Rough figures, taken from calculations and perturbed at random

| crystal | symmetry | system | functional | remark | result |
|---|---|---|---|---|---|
| GaSb | - | interstitial ruthenium (Ru_i) diffusion, net charge 0, unpaired electrons: 2 | approximate r2SCAN | The search reached its limit of time before it had tried every likely hop, so a lower path is likelier than usual | migration barrier in all three dimensions 0.51 eV |
| HfZrO4 | Pc | tantalum–strontium complex (TaHf–SrHf), ordered arrangement of the alloy atoms | approximate HSE06 | - | (2−/3−) charge transition level above the VBM 5.62 eV |
| MgO | Fm-3m | Sc on Mg's site next to a vacancy of O | approximate HSE06 | - | (3+/2+) charge transition level above the VBM 1.88 eV |
| cubic Y2O3 | Ia-3 | N on O's site next to a vacancy of O | approximate HSE06 | N_O–v_O(+6) has rearranged away from the named sites; N_O–v_O(+6) may not be converged; N_O–v_O(+5) may not be converged | (6+/5+) charge transition level above the VBM 0.54 eV |
| CuAu-type InGaAs2 | - | tellurium–silicon complex (TeAs–SiIn), ordered arrangement of the alloy atoms | approximate HSE06 | - | Eb (Fermi level in the middle of the gap, positive if bound) -0.48 eV |
| InGaZnO4 | P2/m | substitutional lithium on the zinc site (LiZn), ordered arrangement of the alloy atoms | approximate HSE06 | - | (+/0) charge transition level above the VBM 0.28 eV |
| diamond cubic Si | Fd-3m | Au on Si's site next to In on Si's site | approximate HSE06 | - | Eb ((Au_Si-In_Si)⁺ from Au_Si⁺ + In_Si⁰, positive if bound) 0.83 eV |
| theta-Al2O3 | - | vacancy–magnesium complex (VAl–MgAl) | approximate HSE06 | Mg_Al–v_Al(-3) may not be converged; Mg_Al–v_Al(-4) may not be converged; Mg_Al–v_Al can rearrange into a lower defect | (3−/4−) charge transition level above the VBM 3.04 eV |